Estimates for ideal, clean interfaces

At the surrogate r²SCAN+rVV10 level, a Ba(110)/CaMoO4(112) stack (remark: this method failed a lab check: a work of adhesion's change between two substrates) shows an interfacial cleavage energy of 1.3 J m⁻².

According to surrogate r²SCAN+rVV10, the Ir3Ge7(100)/KH(100) interface (remark: this method failed a lab check: work of separation) has a work of separation (WoS) of 1 J m⁻².

At the surrogate r²SCAN+rVV10 level, the YB2(10-11)/Tm(0001) interface shows a work of separation (WoS) of 2.7 J m⁻².

According to surrogate r²SCAN+rVV10, the ScNi2(110)/PtSb(10-11) interface has a work of separation (WoS) of 3.4 J m⁻².

At the surrogate r²SCAN+rVV10 level, the CdTe(110)/cubic C(111) interface shows a work of separation (WoS) of 1.4 J m⁻².

According to surrogate r²SCAN+rVV10, the MnIr(110)/KTaO3(110) interface (remark: this method failed a lab check: work of separation) has a work of separation (WoS) of 1.5 J m⁻².

At the surrogate r²SCAN+rVV10 level, an Ag(001)/Ta2C(0001) stack (remark: this method has passed no lab check, and failed one on pairs that react) shows an interfacial cleavage energy of 3.3 J m⁻².

At the surrogate r²SCAN+rVV10 level, the TiGe2(010)/ZnGeO3(0001) interface (remark: this method failed a lab check: work of separation) shows a work of separation (WoS) of 1 J m⁻².